Estimates for ideal, clean interfaces

formula & theory & remark & work of separation [J/m²] \\
\hline
silver indium telluride (001) [I-42d] with a Ti5Si4(001) [P41212] overlayer & ML-predicted r2SCAN+rVV10 & this method failed a lab check: work of separation & 2.39 \\